Estimates for ideal, clean interfaces

We ran surrogate r2SCAN+rVV10 on a hexagonal Hf5Al3N (0001)/hexagonal Re (10-10) stack and found that its separation work is 4.64 J m-2.

When a hexagonal WC (10-10)/cubic Na2O (110) stack is calculated with surrogate r2SCAN+rVV10 (remark: this method failed a lab check: work of separation), the separation work is 1.33 J m-2.

When a film of Sr (001) on MgSiN2 (100) is calculated with surrogate r2SCAN+rVV10 (remark: this method failed its lab check), the ideal work of separation (W_sep) is 1.64 J m-2.

When a film of Ce (111) on MgF2 (101) is calculated with surrogate r2SCAN+rVV10 (remark: this method failed a lab check: a work of adhesion's change between two substrates), the ideal work of separation (W_sep) is 0.84 J m-2.

When P63/mmc Hf2S(0001) on R-3m RbTbS2(10-14) is calculated with surrogate r2SCAN+rVV10 (remark: this method failed a lab check: work of separation), the separation work is 1.84 J m-2.

We ran surrogate r2SCAN+rVV10 on a cubic NdB6 (111)/tetragonal Sr2Nb5O9 (001) stack and found that its separation work is 1.22 J m-2.

We ran surrogate r2SCAN+rVV10 on Pnma NiSi(001) on Pnma Cr3C(001) and found that its separation work is 4.98 J m-2.

When an orthorhombic Ba2ZnBi2 (110)/tetragonal TlInSe2 (100) stack is calculated with surrogate r2SCAN+rVV10, the separation work is 0.61 J m-2.